Approximate values from a learned model for known or invented materials (not simulated directly)

Calculations on rhombohedral Hf3VTe8 [#166] with ML-r2SCAN+rVV10 yield an average interband contribution to Im(ε) in the 800–2500 nm range of 10.7.

With ML-r2SCAN, we obtain for tetragonal TiNbSi2Sb2 [#99] an average interband contribution to Im(ε) in the 800–2500 nm range of 15.8.

Calculations on orthorhombic La2Ni2Pd [#71] with ML-r2SCAN yield an average interband contribution to Im(ε) in the 800–2500 nm range of 33.1.

Calculations on orthorhombic Ca3ScMg3 [#63] with ML-r2SCAN yield an average interband contribution to Im(ε) in the 800–2500 nm range of 37.2.

With ML-r2SCAN, we obtain for tetragonal CrFe2InN [#123] an average interband contribution to Im(ε) in the 800–2500 nm range of 26.6.

With ML-r2SCAN+rVV10, we obtain for tetragonal Sm9Sb5O5 [#85] an average interband contribution to Im(ε) in the 800–2500 nm range of 2.8.

Calculations on Bi2CoO6 [P321] with ML-r2SCAN+U yield an average interband contribution to Im(ε) in the 800–2500 nm range of 4.2.

With ML-r2SCAN, we obtain for SrNi5Si2 [Immm] an average interband contribution to Im(ε) in the 800–2500 nm range of 40.6.

With ML-r2SCAN, we obtain for Ca2PdRu7 [P-4m2] an average interband contribution to Im(ε) in the 800–2500 nm range of 53.9.

Calculations on Y2GeSi [P21/m] with ML-r2SCAN yield an average interband contribution to Im(ε) in the 800–2500 nm range of 16.7.

Calculations on tetragonal Ta5Al3 [#140] with ML-r2SCAN yield an average interband contribution to Im(ε) in the 800–2500 nm range of 38.3.

Calculations on orthorhombic CaRuAl [#65] with ML-r2SCAN yield an average interband contribution to Im(ε) in the 800–2500 nm range of 25.0.

With ML-r2SCAN, we obtain for orthorhombic SrAuGa2Pt [#44] an average interband contribution to Im(ε) in the 800–2500 nm range of 35.7.

Calculations on tetragonal ScTiRh [#129] with ML-r2SCAN yield an average interband contribution to Im(ε) in the 800–2500 nm range of 40.1.

With ML-r2SCAN, we obtain for tetragonal SrAlRh [#129] an average interband contribution to Im(ε) in the 800–2500 nm range of 34.7.

Calculations on ZrNi2SbAu2 [I4mm] with ML-r2SCAN yield an average interband contribution to Im(ε) in the 800–2500 nm range of 26.1.

Calculations on orthorhombic V2Mn2C3 [#63] with ML-r2SCAN yield an average interband contribution to Im(ε) in the 800–2500 nm range of 38.9.

Calculations on orthorhombic Ag5Au6Al [#65] with ML-r2SCAN yield an average interband contribution to Im(ε) in the 800–2500 nm range of 27.7.

With ML-r2SCAN, we obtain for Sc3Ti2 [P-1] an average interband contribution to Im(ε) in the 800–2500 nm range of 36.2.

Calculations on monoclinic Ti3Ga2Al [#15] with ML-r2SCAN yield an average interband contribution to Im(ε) in the 800–2500 nm range of 35.1.

With ML-r2SCAN, we obtain for orthorhombic Ba2Au3Ga [#69] an average interband contribution to Im(ε) in the 800–2500 nm range of 27.0.

Calculations on orthorhombic YPd2Al2Au [#44] with ML-r2SCAN yield an average interband contribution to Im(ε) in the 800–2500 nm range of 37.4.

With ML-r2SCAN, we obtain for Sr2MgZn4Ge3 [P-4m2] an average interband contribution to Im(ε) in the 800–2500 nm range of 16.6.

Calculations on tetragonal NdNiSi [#129] with ML-r2SCAN yield an average interband contribution to Im(ε) in the 800–2500 nm range of 26.1.

With ML-r2SCAN, we obtain for monoclinic Ca3Zr2NbN6 [#12] an average interband contribution to Im(ε) in the 800–2500 nm range of 1.7.

With ML-r2SCAN, we obtain for SrCoSb [P63/mmc] an average interband contribution to Im(ε) in the 800–2500 nm range of 15.3.

With ML-r2SCAN, we obtain for La4IrIn2 [C2/m] an average interband contribution to Im(ε) in the 800–2500 nm range of 34.7.

Calculations on orthorhombic Co5Pt2Ga [#38] with ML-r2SCAN yield an average interband contribution to Im(ε) in the 800–2500 nm range of 50.5.

Calculations on tetragonal KRh2Ge2 [#139] with ML-r2SCAN yield an average interband contribution to Im(ε) in the 800–2500 nm range of 13.6.

With ML-r2SCAN, we obtain for Zn7CoCu7RuAu8 [C2/m] an average interband contribution to Im(ε) in the 800–2500 nm range of 56.1.

Calculations on tetragonal LaPtRhAl2 [#129] with ML-r2SCAN yield an average interband contribution to Im(ε) in the 800–2500 nm range of 38.1.

With ML-r2SCAN, we obtain for orthorhombic Sr2Pt2Mg [#71] an average interband contribution to Im(ε) in the 800–2500 nm range of 20.5.